Machine-learning estimates, not calculations

ML-predicted HSE06 run on hexagonal La2O3, nearest-neighbor pair of Hf at a La site and As replacing an O atom finished: energy released by the reaction As_O(0) + Hf_La(+1) → As_O–Hf_La(+1) = 0.72 eV